Surrogate-model predictions

estimated r²SCAN+rVV10 predicts that HfN(100) deposited on K₂PtCl₆(100) (remark: this method failed a lab check: work of separation) has a work of separation (WoS) of 1.1 J/m².

estimated r²SCAN+rVV10 gives Rh(110) deposited on ZrGeTe₄(010) (remark: this method failed a lab check: work of separation) a work of separation (WoS) of 1.8 J/m².

estimated r²SCAN+rVV10 gives tugarinovite-type WO₂(111) covered by Mg(0001) (remark: this method has passed no lab check, and failed one on pairs that react) an interfacial cleavage energy of 1.5 J/m².

estimated r²SCAN+rVV10 predicts that Na(110) deposited on Ag₂SO₄(011) (remark: this method failed a lab check: work of separation) has a work of separation (WoS) of 1.6 J/m².

estimated r²SCAN+rVV10 predicts that P4/nmm HfSiS(001) on Pm-3m BaZrO3(110) (remark: this method failed a lab check: work of separation) has a work of separation (WoS) of 0.9 J/m².

estimated r²SCAN+rVV10 gives Fm-3m ThGe(100) on P63/mmc MoTe2(0001) (remark: this method failed a lab check: work of separation) a work of separation (WoS) of 0.7 J/m².

estimated r²SCAN+rVV10 predicts that Li₂Te(110) deposited on SiC₂N₄(110) has a work of separation (WoS) of 0.7 J/m².

estimated r²SCAN+rVV10 gives Pm-3m SmRh(111) on P-3m1 CaMg2Bi2(10-11) (remark: this method failed a lab check: work of separation) a work of separation (WoS) of 1.7 J/m².

estimated r²SCAN+rVV10 predicts that CrO₂(110) deposited on Ti₈C₅(01-12) has a work of separation (WoS) of 5.8 J/m².

estimated r²SCAN+rVV10 predicts that ZrSiS(001) deposited on NdBO₃(101) (remark: this method failed a lab check: work of separation) has a work of separation (WoS) of 0.5 J/m².

estimated r²SCAN+rVV10 predicts that P-421c Pd4Se(001) on P4/mmm MnIr(112) has a work of separation (WoS) of 4 J/m².

estimated r²SCAN+rVV10 predicts that Ge(111) deposited on AlF₃(01-12) has a work of separation (WoS) of 0.6 J/m².